Calculated results with some random noise added

Interstitial Ti atoms in the +4 charge state in HfO2 (monoclinic) was studied in approximate r2SCAN, where its activation energy for migration (along [1 0 1]) equals 2.37 eV.
Substitutional In on the Si sublattice paired with interstitial Ni in diamond cubic Si (space group Fd-3m) was studied in approximate HSE06, where its neutral-state association energy equals 0.69 eV.
Within approximate HSE06, Mg on the Ga sublattice with the P_N substitutional defect as its nearest neighbour in wurtzite GaN (remark: Mg_Ga–P_N(+5) may not be converged; Mg_Ga–P_N can rearrange into a lower defect) is found to have an energy gain upon Mg_Ga(0) + P_N(+1) + 4 h⁺ → Mg_Ga–P_N(+5) of 3.52 eV.
Mobile interstitial Be carrying total charge +2 in Y3Al5O12 (garnet) was studied in approximate r2SCAN, where its long-range migration barrier (in all three dimensions) equals 1.01 eV.
Within approximate r2SCAN, interstitial Li carrying total charge +1 in ZrO2 (space group P42/nmc) (tetragonal) (remark: The r2SCAN search in the smaller supercell gave a path whose top lies 1.9 eV above this path's highest saddle in that same cell; r2SCAN's barrier changed by +1.64 eV from the smaller supercell to the larger, so it may not be converged in the cell's size; With this defect the whole of the smaller supercell can distort from the tetragonal structure, and fall in r2SCAN by 0.6 eV) is found to have a long-range migration barrier (in all three dimensions) of 2.62 eV.
Within approximate HSE06, B in place of one Si atom beside an Al atom occupying a Si site in α-quartz SiO2 (space group P3221) is found to have a binding energy evaluated at the conduction band's bottom of -1.41 eV.
Within approximate HSE06, S replacing a C atom paired with a vacant C site in 4H-SiC (remark: S_C–v_C(+4) may not be converged) is found to have a charge-conserving binding energy for S_C(+2) + v_C(+2) → S_C–v_C(+4) of -1.67 eV.
Within approximate r2SCAN, migration of interstitial Zr in AlN (space group P63mc) (wurtzite, charge +4) (remark: In r2SCAN a form with the displaced host atom further from the guest, or the host further rearranged, lies up to 0.6 eV below the lowest compact form) is found to have a migration barrier (within the (0 0 1) plane) of 1.59 eV.
F on O's site next to a vacancy of O in α-quartz GeO2 (space group P3121) was studied in approximate HSE06 (remark: F_O–v_O(+3) may not be converged), where its binding energy (positive if they attract) (F_O(+1) + v_O(+2) → F_O–v_O(+3)) equals -0.78 eV.
Within approximate HSE06, Ti on the In sublattice adjacent to interstitial O in bixbyite In2O3 (space group Ia-3) is found to have a binding energy of the +2 complex of 0.18 eV.
Within approximate HSE06, the nearest-neighbour pair of a vacancy on the Cu sublattice and the Cu vacancy in cuprite Cu2O (remark: the host may rearrange around v_Cu(0)) is found to have a complex binding energy with E_F at the valence band's top of -0.07 eV.
Within approximate HSE06, substitutional Al on the Zr site paired with the C_O substitutional defect at nearest-neighbour distance in HfZrO4 (space group Pc) (an ordered alloy) (remark: the host may rearrange around C_O(+4)) is found to have a stabilization energy of the pair in Al_Zr(-1) + C_O(+4) → Al_Zr–C_O(+3) of 2.99 eV.
Within approximate HSE06, the Al_Si-Ti_Si complex in beta-Si3N4 is found to have a binding energy (positive if they attract) (Al_Si(0) + Ti_Si(0) → Al_Si–Ti_Si(0)) of 0.16 eV.
Within approximate HSE06, the nearest-neighbour configuration of the La-on-Al substitution and Mg substituting for Al in sapphire (Al2O3) is found to have an energy released by the reaction La_Al(+1) + Mg_Al(-1) → La_Al–Mg_Al(0) of 0.95 eV.
The interstitial Pt atom with charge 0 in BN (space group P63/mmc) (hexagonal) was studied in approximate r2SCAN, where its diffusion barrier (within the (0 0 1) plane) equals 0.43 eV.
One N atom in place of a host O atom directly beside a single In atom replacing Zn in wurtzite ZnO (space group P63mc) was studied in approximate HSE06, where its +1/0 transition level relative to the CBM (downward) equals 1.72 eV.